# Predictions of a model fitted to DFT for known or invented materials (not calculations)

## cubic HgF2(110) covered by tetragonal CuAlS2(101)
ML-r2SCAN+rVV10 results
smallest cross-interface atomic separation: 1.71 Å

## tetragonal BaNb7O9(001) covered by C11b TaNi2(001)
ML-r2SCAN+rVV10 results
smallest cross-interface atomic separation: 2.06 Å

## hexagonal Zr(0001) covered by trigonal Er2O2Se(0001)
ML-r2SCAN+rVV10 results
smallest cross-interface atomic separation: 2.18 Å

## corundum-type Cr2O3(01-12) covered by B1 MgO(100)
ML-r2SCAN+rVV10 results
smallest cross-interface atomic separation: 2.03 Å

## orthorhombic Ag2GeO3(010) covered by cubic LaH2(111)
ML-r2SCAN+rVV10 results
smallest cross-interface atomic separation: 2.11 Å

## cubic Rb2SnCl6(111) covered by orthorhombic Ge2ON2(100)
ML-r2SCAN+rVV10 results
smallest cross-interface atomic separation: 2.17 Å

## triclinic HfZrO4(001) [baddeleyite (001)] covered by orthorhombic VB(010)
ML-r2SCAN+rVV10 results
smallest cross-interface atomic separation: 1.87 Å

## F-43m CdTe(110) on P21/c As2S3(010)
ML-r2SCAN+rVV10 results
smallest cross-interface atomic separation: 3.20 Å

## trirutile ZnSb2O6(100) covered by cubic KBr(100)
ML-r2SCAN+rVV10 results
smallest cross-interface atomic separation: 2.54 Å

## Cmmm BiTi8O7(010) on I4/mcm Cr5B3(112)
ML-r2SCAN+rVV10 results
smallest cross-interface atomic separation: 2.10 Å

## tetragonal ZnGa2Te4(001) covered by defect chalcopyrite ZnAl2Te4(100)
ML-r2SCAN+rVV10 results
smallest cross-interface atomic separation: 2.68 Å

## cubic LiZn(100) covered by B35 CoSn(10-10)
ML-r2SCAN+rVV10 results
smallest cross-interface atomic separation: 2.35 Å

## rhombohedral NiS(11-20) covered by monoclinic Hf2Te(001)
ML-r2SCAN+rVV10 results
smallest cross-interface atomic separation: 2.46 Å

## orthorhombic Ag2SO4(001) covered by trigonal HfS2(0001)
ML-r2SCAN+rVV10 results
smallest cross-interface atomic separation: 2.76 Å

## cubic NbC(100) covered by 3R-CuCrO2(01-12)
ML-r2SCAN+rVV10 results
smallest cross-interface atomic separation: 2.10 Å

## cubic GaSb(110) covered by hexagonal Be(10-11)
ML-r2SCAN+rVV10 results
smallest cross-interface atomic separation: 2.34 Å

## Fm-3m K2SnCl6(110) on Fd-3m ZnAl2O4(110)
ML-r2SCAN+rVV10 results
smallest cross-interface atomic separation: 2.28 Å

## trigonal CaMg2Sb2(0001) covered by orthorhombic Sr2Si(100)
ML-r2SCAN+rVV10 results
smallest cross-interface atomic separation: 2.63 Å

## P-3m1 La2O3(0001) on C2/c SnNb2O6(001)
ML-r2SCAN+rVV10 results
smallest cross-interface atomic separation: 1.90 Å

## cubic InP(110) covered by CsCl-type PrMg(110)
ML-r2SCAN+rVV10 results
smallest cross-interface atomic separation: 2.67 Å

## NaCl-type InTe(111) covered by rhombohedral IrF3(10-14)
ML-r2SCAN+rVV10 results
smallest cross-interface atomic separation: 2.19 Å

## P-31c Ti6O(0001) on Pnma CsPbBr3(010)
ML-r2SCAN+rVV10 results
smallest cross-interface atomic separation: 2.56 Å

## R-3m Ti8C5(01-12) on I-42d CuInTe2(001), fit 2
ML-r2SCAN+rVV10 results
smallest cross-interface atomic separation: 2.13 Å

## monoclinic Cu2SnS3(010) covered by tetragonal SrGa4(112)
ML-r2SCAN+rVV10 results
smallest cross-interface atomic separation: 2.39 Å

## cubic PdCu3(111) covered by fcc Ni(111), fit 2
ML-r2SCAN+rVV10 results
smallest cross-interface atomic separation: 2.42 Å

## trigonal SrZn2P2(10-11) covered by P-AuBr(001)
ML-r2SCAN+rVV10 results
smallest cross-interface atomic separation: 2.87 Å

## PbFCl-type NdSF(001) covered by tetragonal InGaP2(100) [zincblende (110)]
ML-r2SCAN+rVV10 results
smallest cross-interface atomic separation: 2.61 Å

## cubic La2Hf2O7(110) covered by cubic NaBr(100)
ML-r2SCAN+rVV10 results
smallest cross-interface atomic separation: 2.29 Å

## F-43m InP(110) on Pmn21 Cu2CdGeS4(010)
ML-r2SCAN+rVV10 results
smallest cross-interface atomic separation: 2.21 Å

## cubic Laves phase NdPt2(111) covered by hexagonal CdS(10-10)
ML-r2SCAN+rVV10 results
smallest cross-interface atomic separation: 2.47 Å

## P-6m2 WC(10-10) on Fd-3m Ge(110)
ML-r2SCAN+rVV10 results
smallest cross-interface atomic separation: 1.95 Å

## hexagonal VB2(10-11) covered by hexagonal LiPd(0001)
ML-r2SCAN+rVV10 results
smallest cross-interface atomic separation: 2.03 Å